Estimates from a network trained on simulations for known or invented materials (not calculations).

At the ML-DFT (PBEsol) level, Y3ScSi2C (space group Immm, no. 71) shows an electron-phonon resistivity at 300 K of 88 μΩ-cm.
At the ML-HSE06 hybrid DFT level, the (112) surface of Sr3Fe2O6 (space group I4/mmm) (from the bulk band edges) shows a valence band maximum below the vacuum level of 4.4 eV.
At the ML-r2SCAN+rVV10 level, ML MoSSe (S side down)/NbS2 shows an unrelaxed W_sep of 0.3 J/m2.
At the ML-r2SCAN+rVV10 level, a neutral I vacancy (V_I) in Ce6H6I6BrN3Cl2 (space group P-1, no. 2) (I-rich regime) shows a formation enthalpy of 2.6 eV.
At the ML-HSE06+SOC level, AlAs/Zn0.6875Mg0.3125S0.125Se0.875 on GaAs(001) (remark: this method failed a lab check) shows a conduction band discontinuity ΔEc (positive if higher in the second layer) of -0.1 eV.
According to ML-r2SCAN meta-GGA, amorphous Si87Al13 oxynitride with 24% N (remark: a learned potential made the glass) has a formation energy E_f of -2.4 eV/atom.
At the ML-r2SCAN meta-GGA level, Mg2Cu3O5 (space group P3m1) (remark: without LO-TO splitting) shows a highest-frequency Γ mode without LO–TO splitting of 632 1/cm.
At the ML-HSE06 hybrid DFT level, O-site F (F_O) in LuAG (lutetium aluminium garnet) (remark: further charges may be stable) shows a (+1/0) CTL above the VBM of 6.0 eV.